Mg6GaSn (space group P4/mmm), neutral Sn vacancy, Sn-rich; ML-r²SCAN; formation energy: 1.8 eV
Au5 Sc1 (space group C2/m), neutral gold monovacancy (V_Au), Au-rich; ML-r²SCAN; formation energy: 0.6 eV
Li2ZnGeTe4 (space group I-42m), neutral Li vacancy, Li-rich; ML-r²SCAN; formation energy: 2.2 eV
Gd2Co4Ge3BC2 (space group P-4), neutral C vacancy, C-rich; ML-r²SCAN; formation energy: 0.5 eV